Estimates from a network trained on simulations for real and hypothetical materials

| compound | symmetry | functional | remark | result |
|---|---|---|---|---|
| CsGe2O4(OH) | P1 | ML-r2SCAN | - | predicted Eg 4.0 eV |
| Ag2RuF8 | #12 | ML-r2SCAN+U | - | conduction-band effective mass 4 m0 |
| silicon lanthanum magnesium oxide glass (Mg/(Si+La+Mg) = 0.08, La/(Si+La+Mg) = 0.07) | - | an ML model of a learned potential | - | mass per unit volume 2.5 g/cm³ |
| Bi2Al4O9(001) [Pbam] on a Pd(111) [Fm-3m] substrate | - | ML-r2SCAN+rVV10 | this method failed a lab check | W_sep 1.0 J/m2 |
| SrTi4Ni2Pt4O19 | #69 | ML-HSE06 | - | predicted Eg 2.3 eV |
| Co(0001) deposited on W2C(111) | - | ML-r2SCAN+rVV10 | this method failed a lab check | W_sep 3.8 J/m2 |
| InSb4Rh3S16 | #10 | ML-r2SCAN+rVV10 | without LO-TO splitting | highest-frequency Γ mode without LO–TO splitting 386 cm⁻¹ |
| ordered Hg0.25Zn0.75Be2Se3 | #39 | ML-r2SCAN+rVV10 | - | predicted Eg 2.6 eV |